A fitted model's guesses for possibly hypothetical materials:

With ML-HSE06+SOC, we obtain for the In0.4375Al0.375Ga0.1875P/AlSb0.125As0.875 heterojunction (substrate: GaAs(001)) (remark: this method failed a lab check) a hole barrier from the first layer into the second of -0.4 eV.
Calculations on a phosphorus-for-germanium substitution in tetragonal ZrGeO4 in I41/a, tetragonal (at the defect's most favorable μ limit) with ML-r2SCAN with HSE06 band edges (remark: further charges may be stable) yield a formation energy with Fermi level in mid gap of -0.3 eV.
Calculations on monoclinic C14H12BBrN2O2 in C2/m, monoclinic with ML-r2SCAN yield a hole mass of 7 m_e.
Calculations on Mg in Ir at 650 K with ML-r2SCAN yield a free energy of segregation to grain boundaries of -0.4 eV.
Calculations on hexagonal CuCsTe in P63/mmc, hexagonal with ML-HSE06 yield an electronic permittivity of 6.0.
Calculations on Zr0.57Nb0.23Pb0.2O1.92 glass with ML-r2SCAN+rVV10 (remark: a learned potential made the glass) yield a formation energy of -3.1 eV/atom.
With ML-r2SCAN+rVV10, we obtain for amorphous B77La23 oxynitride with 32% N (remark: a learned potential made the glass) a formation energy of -2.3 eV/atom.
Calculations on edenharterite (PbTlAs3S6) with ML-r2SCAN yield a hole mass of 2.4 m_e.